Estimated by a model fitted to DFT

According to surrogate hybrid DFT (HSE06), a defect pair of an interstitial F atom and an interstitial Cu atom (F$_{i}$–Cu$_{i}$) in m-hafnium oxide (remark: shallow levels aren't counted) has a transition level below conduction band (+2/+1) of 4.7 eV.

According to ML-hybrid DFT (HSE06), Ti on Si's site next to interstitial C in 4H-SiC (P63mc) (remark: shallow levels aren't counted) has a transition level above valence band (0/-1) of 2.22 eV.

According to ML-predicted hybrid DFT (HSE06), a defect pair of Zn incorporated on the Al sublattice and Lu incorporated on the Al sublattice (ZnAl–LuAl) in wurtzite aluminum nitride (P6$_3$mc, #186) has a binding energy (positive if they attract) (Lu_Al(0) + Zn_Al(0) → Lu_Al–Zn_Al(0)) of 0.14 eV.

According to estimated DFT (r2SCAN), Cu migration by the vacancy mechanism in NiSi2 (Fm-3m) (fluorite-type, on Si's site, paired with a vacancy of Si) has a migration barrier of 1.65 eV.